Estimated by a model fitted to DFT

Cr(100) (Im-3m) on AuSn(10-11) (P6_3/mmc) | ML-predicted r²SCAN+rVV10 | work per unit area to separate the interface into two free surfaces 2.7 J m⁻²
PdTe(10-10) (P6_3/mmc) on Sm2O2Te(103) (I4/mmm) | ML-predicted r²SCAN+rVV10 (remark: this method failed a lab check: work of separation) | work per unit area to separate the interface into two free surfaces 0.6 J m⁻²
NbC(100) (Fm-3m) on PdHg(110) (P4/mmm) | ML-predicted r²SCAN+rVV10 | work per unit area to separate the interface into two free surfaces 1.5 J m⁻²
Co2FeAl(110) (Fm-3m) on LaCuOS(102) (P4/nmm) | ML-predicted r²SCAN+rVV10 (remark: this method failed a lab check: work of separation) | work per unit area to separate the interface into two free surfaces 1.5 J m⁻²